Q: What does ML-r²SCAN+rVV10 give for monolayer MoSe2 on TiS2?
A: The unrelaxed work of separation is 0.31 J/m².

Task: estimate the ML-r²SCAN result for Ge1 Pd6 Pt1 (Cmmm).
Answer: plasma frequency 4.08 eV